* amorphous Al18.8Si18Ba3.2O45N15: ML-r²SCAN+rVV10 (remark: a learned potential made the glass) ΔE_form -2.6 eV per atom
* YMnRuC2 (space group I-4m2): ML-r²SCAN formation energy from the elements -0.2 eV per atom
* Rb5CuSb2 (space group R-3m): ML-r²SCAN+rVV10 bulk modulus 16 GPa
* vanadium nitride (100)/single-layer zirconium disulfide junction: ML-r²SCAN+rVV10 with HSE06 band edges (remark: this method failed a lab check) n-type Schottky barrier height 0.3 eV
* Sr2MgSi2C2 (space group P21/m), (101) face: ML-r²SCAN work function 2.6 eV
* amorphous Se oxynitride with 20% N: ML-r²SCAN (remark: a learned potential made the glass) predicted Eg including tail states 2.4 eV
* dimolybdenum boride on Cd2SeTe(110): ML-r²SCAN with HSE06 band edges (remark: this method failed a lab check) n-type Schottky barrier height -0.3 eV
* hexagonal dihafnium sulfide (0001) on a cubic dicalcium stannide (110) substrate: ML-r²SCAN+rVV10 with HSE06 band edges (remark: this method failed a lab check) n-type Schottky barrier height 0.1 eV